{"formula": "tetragonal La2Pt2Al", "sg": "P4/mbm, #127", "xc": "ML-r²SCAN", "lowest plasmon energy [eV]": 12}
{"formula": "tetragonal LaLi5P2", "sg": "I4/mmm, #139", "xc": "ML-r²SCAN", "lowest plasmon energy [eV]": 13}
{"formula": "Sm3Ga4Sb6Ru18", "sg": "P-1", "xc": "ML-r²SCAN", "lowest plasmon energy [eV]": 19}
{"formula": "monoclinic La3Tm3Al3Ga3Ru2Rh2", "sg": "P2_1/m, #11", "xc": "ML-r²SCAN", "lowest plasmon energy [eV]": 14}
{"formula": "Ca9InCo6Pd5", "sg": "Immm", "xc": "ML-r²SCAN", "lowest plasmon energy [eV]": 10}
{"formula": "tetragonal Mn2ZnAl", "sg": "P4/mmm, #123", "xc": "ML-r²SCAN", "lowest plasmon energy [eV]": 16}
{"formula": "tetragonal BaSrMg8Ga2", "sg": "P4/mbm, #127", "xc": "ML-r²SCAN", "lowest plasmon energy [eV]": 10}
{"formula": "rhombohedral Ag3Ti3S8", "sg": "R-3m, #166", "xc": "ML-r²SCAN", "lowest plasmon energy [eV]": 17}
{"formula": "rhombohedral LaPt2Ru", "sg": "R-3m, #166", "xc": "ML-r²SCAN", "lowest plasmon energy [eV]": 11}
{"formula": "Nb4InGeC2", "sg": "P-6m2", "xc": "ML-r²SCAN", "lowest plasmon energy [eV]": 19}
{"formula": "rhombohedral AgGa2Al", "sg": "R3m, #160", "xc": "ML-r²SCAN", "lowest plasmon energy [eV]": 13}
{"formula": "monoclinic Si6Zn5", "sg": "C2/m, #12", "xc": "ML-r²SCAN", "lowest plasmon energy [eV]": 16}
{"formula": "tetragonal NiIrPt2", "sg": "P4/mmm, #123", "xc": "ML-r²SCAN", "lowest plasmon energy [eV]": 24}
{"formula": "BaSr12", "sg": "I4/m", "xc": "ML-r²SCAN", "lowest plasmon energy [eV]": 4}
{"formula": "Ca2Zn3InRuPt9", "sg": "R-3m", "xc": "ML-r²SCAN", "lowest plasmon energy [eV]": 13}
{"formula": "Ba2AgGa", "sg": "P21/m", "xc": "ML-r²SCAN", "lowest plasmon energy [eV]": 8}